Surrogate-model predictions (not simulated directly).

Cu5 Mg2 Mn3 Ni4 Pd4 (P3m1) | ML-HSE | predicted band gap: 0.00 eV
K2 La1 Te4 (I4₁/a) | ML-GW (G₀W₀@r2SCAN) | predicted band gap: 0.86 eV
Hf1 In1 S3 V1 (Cmcm) | ML-HSE | predicted band gap: 0.07 eV
Ac1 La1 Nd2 O14 Ti4 (R3m) | ML-HSE (remark: 4f levels left out) | predicted band gap: 4.32 eV
K6 Mn2 N2 O1 S1 (Pc) | ML-PBE0 | predicted band gap: 2.44 eV
Ag1 Al2 Na1 S5 Zn1 (P2₁) | ML-HSE | predicted band gap: 3.66 eV
Na3ScBi2Se6 (C2/m) | ML-HSE | predicted band gap: 2.30 eV
Al1 Ca1 F6 Rb1 (P312) | ML-HSE | predicted band gap: 9.04 eV